1. Si(111)/NiAl interface, with Y segregation: ML-r2SCAN interface energy per unit area 0.4 J/m2
2. InAs(110)/ScRu interface: ML-r2SCAN interface energy per unit area -0.6 J/m2
3. InGaP2(110)/ZrPt3 interface: ML-r2SCAN interface energy per unit area 0.8 J/m2
4. Si(111)/Pd2Ge interface: ML-r2SCAN interface energy per unit area 0.3 J/m2
5. BAs(110)/TiN interface: ML-r2SCAN interface energy per unit area 2.1 J/m2
6. Ge(100)/Zr2Ni interface: ML-r2SCAN interface energy per unit area -0.6 J/m2
7. β-Ga2O3(100)/VPd2 interface: ML-r2SCAN interface energy per unit area 1.2 J/m2
8. Ga2AsSb(001)/LaPd5 interface: ML-r2SCAN interface energy per unit area -0.4 J/m2
9. O-terminated diamond(111)/AuGa2 interface: ML-r2SCAN interface energy per unit area -3.4 J/m2
10. YSi on H-terminated diamond(001): ML-r2SCAN interface energy per unit area 1.4 J/m2
11. AlAs(110)/NiSi interface: ML-r2SCAN interface energy per unit area 1.4 J/m2
12. Si(100)/CuSe2 interface, with Te segregation: ML-r2SCAN interface energy per unit area 0.2 J/m2
13. Pd3Sn on c-BN(110): ML-r2SCAN interface energy per unit area 3.9 J/m2
14. 6H-SiC(000-1)/TiAl interface: ML-r2SCAN interface energy per unit area 0.7 J/m2
15. Ga2AsSb(110)/NbGa3 interface: ML-r2SCAN interface energy per unit area 1.1 J/m2
16. Au2Ga on ZnO(0001): ML-r2SCAN interface energy per unit area 0.5 J/m2
17. 3C-SiC(110)/Nb5Si3 interface: ML-r2SCAN interface energy per unit area 2.6 J/m2
18. WN on CdZnTe2(110): ML-r2SCAN interface energy per unit area -0.5 J/m2
19. MoNi3 on In2AsP(110): ML-r2SCAN interface energy per unit area 0.6 J/m2
20. LaPb3 on β-Ga2O3(001): ML-r2SCAN interface energy per unit area -1.4 J/m2
21. BAs(001)/Ti3Rh5 interface: ML-r2SCAN interface energy per unit area 1.0 J/m2
22. AuIn2 on CdTe(001): ML-r2SCAN interface energy per unit area 0.5 J/m2
23. F-terminated diamond(110)/HfGa3 interface: ML-r2SCAN interface energy per unit area -3.5 J/m2
24. Hf2Si on ZnS(001): ML-r2SCAN interface energy per unit area 0.2 J/m2